Surrogate-model predictions

Task: estimate the ML-estimated HSE06 result for Hf on C's site next to O on C's site in 4H-SiC.
Answer: complex binding energy for total charge +3 0.06 eV

Q: What does surrogate HSE06 give for one K atom in place of a host Ga atom as a nearest neighbour of the P_As substitutional defect in zinc-blende GaAs?
A: The reaction energy gain for K_Ga(-2) + P_As(0) → K_Ga–P_As(-2) is 0.24 eV.